ML estimates for real and hypothetical materials:

| crystal | space group | functional | ħω_p [eV] |
|---|---|---|---|
| Zn3As2Ir2Ru | Pm | ML-r²SCAN | 4.06 |